Ho<sub>0.5</sub>Si<sub>0.5</sub>O<sub>0.39</sub>N<sub>0.91</sub> on 4H-SiC
functional: ML-r²SCAN with hybrid band edges
remark: a learned potential made the glass; this method failed a lab check; 4f levels left out
electron tunneling barrier: 0.64 eV